Surrogate-model predictions for known or invented materials:

Calculations on the Ba_Cd defect in Cd2Zn2TeSe3 in C2 with an ML model of the study of a defect (r2SCAN+rVV10, against HSE06's band edges, with one trapped carrier's self-interaction removed) (remark: further charges may be stable) yield an E_form (mid-gap Fermi level, growth conditions favoring the defect) of 1.68 eV.
Calculations on the C_Se defect in ordered Hg0.25Zn0.75Se in Pmn21 with an ML model of the study of a defect (r2SCAN+rVV10, against HSE06's band edges) (remark: further charges may be stable) yield an E_form (mid-gap Fermi level, growth conditions favoring the defect) of 4.74 eV.
Calculations on Ni on V's site in Ca2V2O7 in C2/m (in the growth that favours it most) with ML-r2SCAN with HSE06 band edges (remark: further charges may be stable) yield a defect formation enthalpy with the Fermi energy at midgap of 3.69 eV.
With ML-r2SCAN with HSE06 band edges, we obtain for Hf vacancy in Ag2In2HfTiS8 in P2221 (in the growth that favours it most) (remark: further charges may be stable) a defect formation enthalpy with the Fermi energy at midgap of 2.00 eV.